Estimated by a model fitted to DFT

ML-estimated HSE06 gives the Ta-on-Al substitution as a nearest neighbour of a single As atom replacing N in wurtzite AlN (remark: shallow levels aren't counted) a -1/-2 transition level relative to the CBM (downward) of 0.17 eV. ML-estimated HSE06 predicts that a nearest-neighbor pair of tellurium in place of one carbon atom and oxygen at a carbon site in diamond (C) (remark: shallow levels aren't counted) has a charge transition level (-1/-2) below the conduction band minimum of 0.19 eV.